# Machine-learning estimates for real and hypothetical materials (not simulated directly)

ML-DFT (r2SCAN) gives a Hf3Sb/HfSiO4 gate stack (remark: a learned potential made the glass; this method failed a lab check) an eWF of 3.92 eV.
an ML model of the study of adsorption in HSE06 (starting from r²SCAN's structures) gives Pd2Y6C(310) in P21/c an adsorption energy E_ads of CO calculated with the HSE06 hybrid functional of -2.83 eV.
ML-DFT (r2SCAN) gives Ni5Zn3Pr10 in I-4m2 a plasma frequency of 1.64 eV.
ML-r²SCAN and r²SCAN+rVV10 gives Al4SeS3 in P63/mmc a static dielectric constant κ of 7.6.
ML-r²SCAN+rVV10 predicts that rhombohedral Te4O9(0001) with an orthorhombic BaSi2O5(100) overlayer (remark: this method failed a lab check) has a work of interfacial separation of 0.39 J/m^2.
ML-r²SCAN and r²SCAN+rVV10 predicts that Ag2Nd2TeS3 in C2 has an electronic contribution to the dielectric constant of 8.2.
ML-r²SCAN+rVV10 with HSE06 band edges predicts that monoclinic Y2Si2O7(110) deposited on rhombohedral NaInSe2(01-12) has a band offset VBM(Y2Si2O7) − VBM(NaInSe2) of -1.59 eV.
ML-DFT (r2SCAN) predicts that Y2C2O in P-1 has a modulus of elasticity in shear of 58 GPa.